ML estimates (not calculations):

compound; symmetry; theory; hole mass (in the ab plane) [m_e]
trigonal Ga8Sn3O16; P-3m1; ML-r2SCAN; 3
hexagonal cesium sulfide; P6_3/mmc; ML-r2SCAN+rVV10; 2.0
CdNpCl6; P-31m; ML-r2SCAN+rVV10; 16
hexagonal MgBe4C2HF; P6_3mc; ML-r2SCAN; 0.7
trigonal Zr2(CN2)N2; P-3m1; ML-r2SCAN; 1.6
rhombohedral LiHfO3; R-3; ML-r2SCAN; 4
rhombohedral Na6V3Cd5O14F3; R-3; ML-r2SCAN; 4
rhombohedral molybdenum(II) chloride; R3m; ML-r2SCAN+rVV10; 6
rhombohedral Mg2Mn19Pd3Br48; R-3m; ML-r2SCAN+U+rVV10; 4
rhombohedral BaPt4P6; R-3; ML-r2SCAN; 0.5
Bi2PdS4; P4/ncc; ML-r2SCAN; 1.3
tetragonal NiLaIO6; P4_2nm; ML-r2SCAN; 7